Rough figures, taken from calculations and perturbed at random

alpha-quartz SiO2, empty O lattice site paired with substitutional Zr on the Si site at nearest-neighbour distance
functional: approximate HSE06
remark: Zr_Si–v_O(+2) may not be converged
thermodynamic charge transition level (+2/0) from the valence band: 3.55 eV

baddeleyite-type HfO2, one Sc atom in place of a host Hf atom and a single Li interstitial on neighbouring sites
functional: approximate HSE06
complex binding energy with E_F at mid-gap: 0.48 eV

InGaZnO4 [P2/m], empty O lattice site as a nearest neighbour of Si occupying one Ga site, an ordered alloy
functional: approximate HSE06
+3/+1 level, VBM-referenced: 2.46 eV

bixbyite In2O3, interstitial O atom directly beside a single Ga atom replacing In
functional: approximate HSE06
equilibrium binding energy at mid-gap: 0.25 eV

β-Si3N4 [P63/m], interstitial H with Si occupying one N site as its nearest neighbour
functional: approximate HSE06
binding energy (positive if they attract) (Si_N(-1) + H_i(+1) → Si_N–H_i(0)): 2.46 eV

ZnTe [F-43m], interstitially diffusing Be in the +2 charge state, zinc-blende
functional: approximate HSE06
long-range migration barrier (in all three dimensions): 0.98 eV

BAs [F-43m], Ge migration by the interstitial mechanism, zinc-blende, charge +2
functional: approximate r2SCAN
remark: In r2SCAN a form with the displaced host atom further from the guest, or the host further rearranged, lies up to 0.7 eV below the lowest compact form
kinetic barrier to long-range diffusion (in all three dimensions): 1.82 eV

TiO2, +2 state of S_O–V_O pair, rutile
functional: approximate r2SCAN
hopping barrier for long-range diffusion (within the (0 0 1) plane): 2.02 eV